(100) GdAg surface (Pm3̄m) by ML-r²SCAN → surface energy σ 1.17 J m-2
Fm-3m Rb2SnCl6(100) on Pna21 ZnGeN2(010) by ML-r2SCAN+rVV10 (remark: this method failed a lab check) → work per unit area to separate the interface into two free surfaces 0.31 J m-2
Al–Si–B–O glass (16.6 at.% Al, 15.8 at.% Si, 4.4 at.% B and 63.2 at.% O) by ML-r2SCAN+rVV10 (remark: a learned potential made the glass) → mass density 2.48 g/cm3
(101̄1) KReF₆ surface (R3̄m), from the bulk band edges by ML-HSE06 → ionisation energy 7.25 eV
(010) C₁₄H₉LaN₂O₁₀ surface (P1̄) by ML-r2SCAN+rVV10 → surface energy σ 0.30 J m-2
ErNi₄Cd (F4̄3m) by ML-r²SCAN → intrinsic resistivity at 300 K 12.5 micro-ohm cm
amorphous Al11Se76Te13 by ML-HSE06 (remark: a learned potential made the glass) → predicted bandgap without tail states 1.76 eV
(112̄0) Y₃MgAlS₇ surface (P6₃) by an ML model of the study of adsorption in HSE06+D4 (starting from r2SCAN's structures) → H adsorption energy (HSE06+D4) 0.77 eV
amorphous B81Zn11Si8 oxide by ML-r2SCAN+rVV10 (remark: a learned potential made the glass) → Young's modulus (Y) 36.8 GPa
strontium tungstate (SrWO₄) (P2₁/c) by ML-r²SCAN → effective mass of electrons 3.2 mₑ
Sr3SnSeS3 (Pmn21) by an ML model of an optimally tuned hybrid with spin-orbit coupling → predicted band gap 1.28 eV
Ge₁₅H₉ClO (P2₁) by ML-HSE06 → predicted band gap 1.50 eV
a-Hf₀.₈Sr₀.₂O₁.₈–SiGe₃ interface by ML-r2SCAN with hybrid band edges (remark: a learned potential made the glass; this method failed a lab check) → conduction-edge offset (barrier for electrons) 2.48 eV
amorphous La73B27 oxynitride with 32% N by ML-r2SCAN+rVV10 (remark: a learned potential made the glass) → mass density 5.72 g/cm3
Lu₂AuZn₅ (Cmcm) by ML-r²SCAN → ΔEf -0.44 eV/atom
a-ZrO₂–crystalline PtW interface by ML-r²SCAN (remark: a learned potential made the glass; this method failed a lab check) → gate electrode EWF 4.39 eV
TaCo₂ (Pnma) by ML-r²SCAN → shear modulus of elasticity 88 GPa
film of BeTe(110) on AlAs(100), lattice match 2 by ML-r2SCAN+rVV10 (remark: this method failed a lab check) → work per unit area to separate the interface into two free surfaces 0.83 J m-2
Cs₄Ga₂S₅ (P1̄) by ML-HSE06 → predicted band gap 3.85 eV
Pmc21 AlGaN2(010) [wurtzite (10-10)] on Fm-3m MgTe(100), fit 2 by ML-r2SCAN+rVV10 with HSE06 band edges → valence band offset ΔEv (positive if lower in MgTe) -1.85 eV
junction between Ge₁₋ₓSnₓ (x = 0.125) and Si₁₋ₓGeₓ (x = 0.9375), (001) orientation, at the in-plane lattice constant of Si₀.₇₅Ge₀.₂₅ by ML-HSE06+SOC (remark: this method failed a lab check) → conduction band offset ΔEc (positive if lower in Ge₀.₈₇₅Sn₀.₁₂₅) 0.10 eV
(110) Nb₃Co₂ surface (P4/mbm) by ML-r²SCAN → work function Φ 4.04 eV
KLa2AuO5 (P4/mbm) by ML-r²SCAN → effective mass of electrons 2.01 mₑ
Mg₄Zn₄In₃Ga (P1̄) by ML-r²SCAN → intrinsic resistivity at 300 K 14.1 micro-ohm cm